Within ML-r2SCAN+U+rVV10 shifted to the HSE06 gap, CsTlNi2Br8 [P-1] is found to have a Δn(λ → ∞) of 0.156.
KHoSiSe4 [P21] (at 300 K) was studied in ML-r2SCAN+rVV10, where its median group velocity of heat-carrying phonons equals 1.66 km/s.